Rough figures, taken from calculations and perturbed at random

crystal  symmetry  case  functional  remark  result
bixbyite In2O3  -  Mg interstitial carrying total charge +2  approximate r2SCAN  -  activation energy for migration (in all three dimensions) 1.37 eV
ZrO2  -  interstitial Ru, q = +1, monoclinic, unpaired electrons: 1  approximate r2SCAN  -  migration barrier (within the (1 0 0) plane) 3.03 eV
cubic BN  -  0 state of interstitial O atoms  approximate HSE06  -  migration energy (in all three dimensions) 2.67 eV
ZrSiO4  I41/amd  interstitially diffusing Br in charge state -1, zircon-type  approximate r2SCAN  In r2SCAN a form with the displaced host atom further from the guest, or the host further rearranged, lies up to 1.1 eV below the lowest compact form  energy barrier for diffusion (excluding formation) (along [0 0 1]) 0.07 eV
fcc Pt  -  Ni_Pt with a neighbouring V_Pt  approximate r2SCAN  -  migration barrier (in all three dimensions) 1.23 eV
InGaAs2  P-4m2  interstitial Cr diffusion, ordered zinc-blende, charge +1, unpaired electrons: 5  approximate r2SCAN  -  diffusion barrier (within the (0 0 1) plane) 0.16 eV
ZnS  F-43m  Ga hopping via vacancies, zinc-blende, on Zn's site, paired with a vacancy of Zn, charge -1  approximate HSE06  -  migration barrier (in all three dimensions) 1.53 eV
HfO2  P21/c  mobile interstitial Br [+1], monoclinic  approximate HSE06  -  energy barrier for diffusion (excluding formation) (within the (1 0 0) plane) 1.73 eV
SiO2  -  P_int(-1), α-quartz  approximate r2SCAN  -  activation energy for migration (along [0 0 1]) 1.26 eV
LiTaO3  R3c  vanadium migration by the interstitial mechanism, rhombohedral, charge +5  approximate r2SCAN  The lowest form's or the saddle's largest moves, in the smaller cell and then in HSE06, add up to over 0.8 Å, so HSE06's value is less sure  migration barrier (in all three dimensions) 2.73 eV
hcp Ru  -  Mn_Ru–V_Ru complex  approximate r2SCAN  -  rate-limiting migration barrier (in all three dimensions) 2.4 eV
Y3Al5O12  Ia-3d  interstitial Ta diffusion, garnet, charge +2, unpaired electrons: 1  approximate r2SCAN  By the program's test, r2SCAN's top is a crossing of two electronic states, and not a smooth saddle  migration energy (in all three dimensions) 1.55 eV